Machine-learning estimates, not calculations

According to ML-r2SCAN+rVV10, orthorhombic V3B4(110)/tetragonal Ba3In2O6(001) (remark: this method failed a lab check: work of separation) has a work of separation of 1.8 J/m2.
According to ML-r2SCAN+rVV10, B2 HoHg(111)/cubic Ir(100) has a work of separation of 4.4 J/m2.
At the ML-r2SCAN+rVV10 level, R-3 CrGeTe3(0001) on F-43m BeS(111)A shows a work of separation of 0.4 J/m2.
At the ML-r2SCAN+rVV10 level, delafossite PtCoO2(0001)/tetragonal Sn(110) shows a work of separation of 4 J/m2.
At the ML-r2SCAN+rVV10 level, CsCl-type HoMg(100)/NaCl-type KI(100) (remark: this method failed a lab check: work of separation) shows a work of separation of 0.3 J/m2.
At the ML-r2SCAN+rVV10 level, orthorhombic PtSi(101)/InSe(0001) [P-6m2] (remark: this method failed a lab check: work of separation) shows a work of separation of 0.5 J/m2.
According to ML-r2SCAN+rVV10, P63/mmc RhTe(10-10) on P63/mmc Ti2GaC(0001) has a work of separation of 3.6 J/m2.
According to ML-r2SCAN+rVV10, orthorhombic Zr3AlN(010)/tetragonal Ta2Ni(110) has a work of separation of 4.9 J/m2.
At the ML-r2SCAN+rVV10 level, hexagonal AuSn(0001)/tetragonal Ti4O5(101) shows a work of separation of 2.8 J/m2.
According to ML-r2SCAN+rVV10, monoclinic Nb2O5(001)/half-Heusler ThNiSn(110) has a work of separation of 2 J/m2.
At the ML-r2SCAN+rVV10 level, D019 Ti3Al(10-10)/rhombohedral RbLaS2(0001) (remark: this method failed a lab check: work of separation) shows a work of separation of 0.3 J/m2.
According to ML-r2SCAN+rVV10, hexagonal Zr5Si3(0001)/rhombohedral Al2O3(0001) (remark: this method failed a lab check: work of separation) has a work of separation of 2.6 J/m2.
At the ML-r2SCAN+rVV10 level, the Ag(111)/lithiophosphate-structured Li3PO4(010) interface (remark: this method failed a lab check: a work of adhesion's change between two substrates) shows a work of separation of 0.5 J/m2.
At the ML-r2SCAN+rVV10 level, orthorhombic SrZnO2(001)/antifluorite K2Te(111) shows a work of separation of 0.5 J/m2.
According to ML-r2SCAN+rVV10, P6/mmm YbSi2(11-20) on P63/mmc NiAs(10-11) has a work of separation of 2.2 J/m2.
At the ML-r2SCAN+rVV10 level, cubic Sc3InN(100)/SiO2(001) [P4_12_12] (remark: this method failed a lab check: work of separation) shows a work of separation of 2.5 J/m2.